# Estimates from a network trained on simulations for possibly hypothetical materials (not calculations)

We ran ML-r2SCAN+rVV10 shifted to the HSE06 gap on K2PS5 (P-1) and found that its static index of refraction (electronic only) is 2.06.
We ran ML-r2SCAN+U on AgV2(N2O7)2 (P1) and found that its volume scaling exponent of the magnetic moment is 0.04.